# Estimates from a network trained on simulations for possibly hypothetical materials (not simulated directly)

Calculations on K2HfF6 (C2/c) (temperature: 300 K) with ML-r²SCAN yield a frequency below which heat is carried (50%) of 50.6 cm-1.